These calculated values have been blurred a little, so none is exact.

In the approximate HSE06 description of a defect pair of a P substitutional on Si and a Sn substitutional on Ge in zinc blende Si0.5Ge0.5 (F-43m, no. 216, an ordered alloy) (remark: P_Si–Sn_Ge(+1) can rearrange into a lower defect; P_Si(+1) can rearrange into a lower defect; Sn_Ge(0) can rearrange into a lower defect), the complex binding energy for E_F = E_v + E_g/2 (energy cost of separating the pair) is about 0.3 eV.
Q: What is the approximate HSE06 metastable trap level E_t − E_v (1+/0) for a vacancy of O next to a vacancy of O in InGaZnO4 (P2/m, an ordered alloy)? A: 3.4 eV.
Approximate r2SCAN solute–vacancy binding energy E_b (E_b > 0 for attraction) for V_Ni-mediated Mg_Ni diffusion in Ni (nickel): 0.22 eV.
For a system consisting of the Sn-for-Al or Sn-for-In substitution at the heterointerface of In0.5Al0.5As on (001)-oriented InP (1.43×10¹⁴ per cm²), the approximate HSE06 E_seg (relative to bulk In0.5Al0.5As) is about 0.00 eV.
